Approximate values from a learned model

We ran ML-r2SCAN+rVV10 with HSE06 band edges on Fd-3m LaRu2(110) on F-43m ZnSe(100) (remark: this method failed a lab check) and found that its Schottky barrier height for electrons is 1.02 eV.
We ran ML-r2SCAN+rVV10 with HSE06 band edges on I4/mmm TaNi2(001) on P63/mmc WSe2(0001) (remark: this method failed a lab check) and found that its Schottky barrier height for electrons is 0.64 eV.
When R3m IGZO(112̄0) covered by Fm3̄m dirhodium phosphide (110) is calculated with ML-r2SCAN+rVV10 with HSE06 band edges (remark: this method failed a lab check), the Schottky barrier height for electrons is 0.43 eV.
We ran ML-r2SCAN+rVV10 with HSE06 band edges on P4/mmm CoPt(100) on Fm-3m SrO(100) (remark: this method failed a lab check) and found that its Schottky barrier height for electrons is 1.87 eV.